Values estimated by a neural network for real and hypothetical materials

* interface between Pt3W and a-SiO2: ML-r²SCAN (remark: a learned potential made the glass; this method failed a lab check) effective gate work function φm,eff 4.86 eV
* KZnAl2P3 (space group Ama2): ML-r²SCAN modulus of elasticity in shear 30.3 GPa
* A15 wolfram, isolated Ge solute atom: ML-r²SCAN dissolution energy from the elemental solute 0.83 eV
* NaAu (sodium auride) (space group P2_13), gold vacancy migration, path: the easiest: ML-r2SCAN on a learned potential's paths migration barrier 0.47 eV
* RuO2(110) (P4_2/mnm) on top of Ba2ZrO4(001) (I4/mmm): ML-r2SCAN+rVV10 with HSE06 band edges (remark: this method failed a lab check) ΦBn 3.28 eV
* AgMnVS4 (space group R3): ML-r2SCAN+U and HSE06 low-frequency dielectric constant 14.1
* NbB3Al2 (space group P4/mmm): ML-r²SCAN modulus of elasticity in shear 124 GPa
* Rb3Hg4Bi2 (space group C2/m), one bismuth and one mercury atom with their lattice sites swapped, charge: 0: ML-r²SCAN energy required to interchange two atoms on nearby lattice sites 0.40 eV
* (1 0 1)-oriented ZnV2Te4 surface (space group I4_1/amd): ML-r2SCAN+rVV10 γ_surf 0.60 J m-2
* β-(Al0.625Ga0.375)2O3/β-Al0.25In0.25Ga1.5O3 interface, (001) orientation, at the in-plane lattice constant of β-Al0.5Ga1.5O3: an ML model of a dielectric-dependent hybrid + spin-orbit coupling (remark: this method failed a lab check) valence band offset (β-Al1.25Ga0.75O3 relative to β-Al0.25In0.25Ga1.5O3) -0.24 eV
* MgTiSb2F12 (space group P3): ML-r2SCAN+rVV10 E_form -3.09 eV atom⁻¹
* CuAg2Cr8 (space group C2/m): ML-r²SCAN E_form 0.18 eV atom⁻¹
* Dy3Y3Mo8O32F2 (space group P1): ML-HSE06 high-frequency dielectric constant 3.51
* ScTiVN3 (space group Imm2): ML-r²SCAN E_form -1.79 eV atom⁻¹
* Nb3Sn(110) (Pm-3n) on top of MgI2(0001) (P-3m1): ML-r2SCAN+rVV10 with HSE06 band edges (remark: this method failed a lab check) ΦBn 0.52 eV
* monolayer TiS3 contacted by PdTe2: ML-r2SCAN+rVV10 with HSE06 band edges (remark: this method failed a lab check) ΦBn 0.34 eV